Rough figures, taken from calculations and perturbed at random

formula	space group	case	theory	remark	result
La2O3	P-3m1	Zn migration by the interstitial mechanism, hexagonal, charge 0	approximate r2SCAN	-	migration barrier (within the (0 0 1) plane) 1.18 eV
monoclinic HfO₂	-	pair made of yttrium at the hafnium position and scandium at the hafnium position	approximate HSE06	-	binding energy (positive if they attract) (Fermi level at the conduction band's bottom) -0.27 eV
zircon-type ZrSiO₄	I4₁/amd	Gaᵢ diffusion, q = +1	approximate r2SCAN	-	migration barrier (along [0 0 1]) 0.4 eV
4H-SiC	P6₃mc	pair made of oxygen at the carbon position and boron at the silicon position	approximate HSE06	-	binding energy (positive if they attract) (between neutral defects) 3.99 eV
InGaZnO₄	P2/m	pair made of fluorine at an interstitial site and lithium at the zinc position, an ordered alloy	approximate HSE06	Li_Zn–F_i(+2) can rearrange into a lower defect; Li_Zn–F_i can rearrange into a lower defect	transition level below conduction band (+2/+1) 3.04 eV
zinc blende CdTe	F-43m	pair made of chlorine at the tellurium position and arsenic at the tellurium position	approximate HSE06	the host may rearrange around As_Te–Cl_Te(+2)	transition level below conduction band (+2/0) 1.8 eV
Si-I	-	pair made of a silicon vacancy and tin at a substitutional site	approximate HSE06	-	transition level below conduction band (0/-1) 0.56 eV
rutile GeO₂	P4₂/mnm	pair made of silicon at the germanium position and aluminum at the germanium position	approximate HSE06	-	binding energy (positive if they attract) (Al_Ge(-1) + Si_Ge(0) → Al_Ge–Si_Ge(-1)) 0.03 eV
alpha-quartz SiO₂	-	pair made of a missing silicon atom and carbon at the silicon position	approximate HSE06	C_Si–v_Si(-3) may not be converged; C_Si–v_Si can rearrange into a lower defect; v_Si(-3) may not be converged	binding energy (positive if they attract) (C_Si(0) + v_Si(-3) → C_Si–v_Si(-3)) 1.2 eV
YOF	R-3m	In migration by the interstitial mechanism, rhombohedral, charge +1	approximate r2SCAN	-	migration barrier (within the (0 0 1) plane) 1.66 eV
zinc blende AlAs	F-43m	Taᵢ diffusion, q = 0, unpaired electrons: 1	approximate r2SCAN	The search reached its limit of time before it had tried every likely hop, so a lower path is likelier than usual; If the spin changes on the way, to 3 unpaired electrons, the barrier in r2SCAN could be as low as 2.01 eV	migration barrier (in all three dimensions) 2.27 eV
monoclinic ZrO₂	P2₁/c	pair made of yttrium at the zirconium position and carbon at the oxygen position	approximate HSE06	-	transition level below conduction band (0/-1) 2.35 eV
zircon-type HfSiO₄	I4₁/amd	Mnᵢ diffusion, q = 0, unpaired electrons: 3	approximate HSE06	-	migration barrier (along [0 0 1]) 0.22 eV
B4 ZnO	-	pair made of a native zinc interstitial and nitrogen at the oxygen position	approximate HSE06	-	binding energy (positive if they attract) (between neutral defects) 2.22 eV
alpha-Al2O3	R-3c	C on Al's site next to Ga on Al's site	approximate HSE06	-	transition level above valence band (+2/+1) 0.26 eV
In2O3	Ia-3	Ca migration by the vacancy mechanism, bixbyite, on In's site, paired with a vacancy of In, charge -4	approximate r2SCAN	The guest and the vacancy have formal charges of one sign, so they may repel, and be kept together only by the definition	migration barrier (in all three dimensions) 2.26 eV
diamond-cubic Ge	-	pair made of gallium at a substitutional site and gallium at a substitutional site	approximate HSE06	Ga_Ge–Ga_Ge(0) may not be converged	binding energy (positive if they attract) (between neutral defects) -0.67 eV
wurtzite AlN	P6₃mc	diffusion of aluminum-site indium via aluminum vacancies, q = -3	approximate r2SCAN	-	migration barrier (within the (0 0 1) plane) 2.46 eV
β-Si₃N₄	-	pair made of a missing nitrogen atom and magnesium at the silicon position	approximate HSE06	-	transition level above valence band (-2/-3) 5.1 eV
zinc-blende GaSb	F-43m	Te on Sb's site next to a vacancy of Ga	approximate HSE06	-	binding energy (positive if they attract) (Te_Sb(+1) + v_Ga(-3) → Te_Sb–v_Ga(-2)) 0.78 eV
fcc Ni	Fm-3m	diffusion of nickel-site cobalt via nickel vacancies	approximate r2SCAN	-	migration barrier (in all three dimensions) 0.75 eV
β-Ga₂O₃	C2/m	pair made of hydrogen at an interstitial site and carbon at the oxygen position	approximate HSE06	C_O–H_i(+5) may not be converged; the host may rearrange around C_O–H_i(+5)	binding energy (positive if they attract) (C_O(+4) + H_i(+1) → C_O–H_i(+5)) -1.51 eV
wurtzite GaN	-	pair made of hydrogen at an interstitial site and indium at the gallium position	approximate HSE06	-	binding energy (positive if they attract) (In_Ga(0) + H_i(-1) → In_Ga–H_i(-1)) 0.28 eV
rutile SnO₂	-	pair made of nitrogen at the oxygen position and aluminum at the tin position	approximate HSE06	-	binding energy (positive if they attract) (Fermi level at the conduction band's bottom) -0.21 eV